All values below are estimates from a machine-learned model of what the named method would give, not calculations or measurements. Some random noise has been added.

For reference, the ML-estimated HSE06 binding energy (positive if they attract) (between neutral defects) for a substitutional indium impurity at the silicon site neighboring a substitutional tungsten impurity at the silicon site in zinc blende SiGe (F-43m, No. 216, an ordered alloy) is 0.74 eV.
According to ML-estimated r2SCAN, the relaxed work of adhesion for the interface between nickel monoaluminide (110) and hafnium nitride (001) containing 9.8 Cr atoms per square nanometre (remark: not checked against measurements) equals about 2.8 J/m².
For reference, the ML-estimated r2SCAN+rVV10 relaxed work of separation (impurity left on the energetically preferred surface) for silver(111) on baddeleyite-structured hafnium oxide (001) with S at a coverage of 0.45 ML where the two meet (remark: this method failed a lab check: a work of adhesion's change between two substrates) is about 0.24 J/m².
Our ML-estimated r2SCAN+rVV10 estimate of the relaxed separation work for baddeleyite-structured zirconia(111) covered first with 1.50 ML of N and then with sodium(110) (remark: this method failed a lab check: a work of adhesion's change between two substrates) is 0.8 J/m².
The film-substrate work of separation (including relaxation, with the impurity remaining on the surface where it is more stable) for the rhodium(001)/aluminum fluoride (101̄0) boundary decorated with 14.2 atoms/nm² of C (remark: this method failed a lab check: a work of adhesion's change between two substrates), according to ML-estimated r2SCAN+rVV10, is 0.14 J/m².
For AgMg(110) deposited over Zr at a coverage of 0.17 ML on molybdenum diboride (101̄4) (remark: not checked against measurements), the relaxed separation energy per unit area at the ML-estimated r2SCAN level of theory is 2.1 J/m².
